Values estimated by a neural network for known or invented materials.

| Crystal | Symmetry | System | Method | Remark | Result |
|---|---|---|---|---|---|
| ErAs on AlGaN2(0001) | - | - | ML-r2SCAN | - | interfacial energy γ 1.29 J m⁻² |
| SrIn5Ag6(110) surface | Cmmm | - | ML-r2SCAN | - | ΔE_ads(CO) at the r²SCAN level -0.52 eV |
| Ag2VSe3 | C2/m | - | ML-r2SCAN | - | heat of formation -0.44 eV/atom |
| MnAlCr4S8(210) surface | F-43m | - | ML-r²SCAN+rVV10 | - | vacuum work function 4.89 eV |
| iron(II) chromate(130) surface | Cmcm | from the bulk band edges | ML-r²SCAN+U | - | valence band maximum below the vacuum level 6.57 eV |
| orthorhombic BiTaO4(010)/trigonal CaMg2As2(0001) | - | - | ML-r²SCAN+rVV10 with HSE06 band edges | - | VBM of BiTaO4 relative to CaMg2As2 -2.99 eV |
| LiAgPbBr4 | Imma | - | ML-r²SCAN+rVV10 | - | electron effective mass m* 0.63 mₑ |
| Ag2Hf4O9 | C2/m | point defect V_Ag | ML-HSE06 | further charges may be stable | E(0/1-) - E_VBM 0.62 eV |
| La2UReI3O7 | R3m | temp. 300 K | ML-r2SCAN | - | lattice thermal conductivity κ_pure of isotopically pure material 2.49 W/m·K |
| Y10Be2In6GeS10 | I4mm | - | ML-r2SCAN | - | estimated E_gap 0.00 eV |
| SUVCo | P4mm | - | ML-r2SCAN | - | bulk elastic modulus 122 GPa |
| amorphous Al2O3 with an IrHf overlayer | - | - | ML-r2SCAN | a learned potential made the glass | unrelaxed interfacial separation energy per unit area 3.19 J m⁻² |
| TaB2/4H-SiC(0001) interface | - | - | ML-r²SCAN with HSE06 band edges | this method failed a lab check | Schottky barrier height for electrons 0.29 eV |
| Ca2HfSe4(101) surface | Pbam | - | ML-r²SCAN+rVV10 | - | surface energy γ 0.64 J m⁻² |
| Cu2Sn2Si | P4/nmm | - | ML-r2SCAN | - | bulk elastic modulus 84 GPa |
| MgBeTe2 | P-4m2 | point defect V_Te^{×}, Te-rich regime | ML-r2SCAN | - | E_form 3.78 eV |